Estimates, from a fitted model

Columns: ML-estimated highest optical phonon frequency [meV]; ML-estimated Debye temperature θ_D [K]
Bi₂MgPd₂Se₆: 33.4 180
CsF₃Na: 48.6 211
O₁₂SrV₄Zn₃: 94.3 587
BNdSe₅Si: 87.7 236
trigonal BiRuSe₆Sr₂ (space group P-3m1, trigonal): 29.3 182
SrNdTeScO6 (space group Pnma): 93.3 372
F₃₀Ir₇Ni₃: 77.1 251
monoclinic GaRbSe₂ (space group C2/c, monoclinic): 33.7 169
Au₁.₉₈B₀.₀₂O₃: 86.5 260
Si0.95Ge0.05O2: 147 568
Cs₀.₉₉K₀.₀₁O₁.₈₇: 140 138
As₂NiSe₄: 35.7 195
BiCl₉CuNaRb₃: 40.5 176
Mo₂O₁₄Rb₂Te₃: 121 277
Fe₁.₄₆V₀.₅₄O₃: 91.1 492
As₃ClCu₅O₁₂: 116 376